Estimates for ideal, clean interfaces

| Formula | Method | Remark | Result |
|---|---|---|---|
| P6/mmm TaB2(10-11) on Fd-3m LuRh2(111) | ML-r2SCAN+rVV10 | - | work of interfacial separation 3.82 J m⁻² |
| Al₃Sc(111) on a CaSnO₃(001) substrate | ML-r2SCAN+rVV10 | this method failed a lab check: a work of adhesion's change between two substrates | work of separation (WoS) 2.6 J m⁻² |
| Pd₄S(110)/Na₂PtO₂(011) | ML-r2SCAN+rVV10 | this method failed a lab check: work of separation | work of interfacial separation 1.3 J m⁻² |
| Ta₂Se(001)/NbTe₂(10-1) | ML-r2SCAN+rVV10 | - | work of interfacial separation 0.3 J m⁻² |